These calculated values have been blurred a little, so none is exact

Compound & Space group & Case & Theory & Remark & (+1/+2) charge transition level above the VBM [eV] \\
\hline
HfO2 & Pca21 & Sc on Hf's site next to Sr on Hf's site & approximate hybrid DFT (HSE06) & the host may rearrange around Sc_Hf–Sr_Hf(+2); the host may rearrange around Sc_Hf–Sr_Hf(+1) & 0.03 \\